Approximate values from a learned model for known or invented materials:

CaF₁₁LiUV in I4̄, #82 was studied in ML-r²SCAN+U, where its average electron effective mass equals 26.1 m0.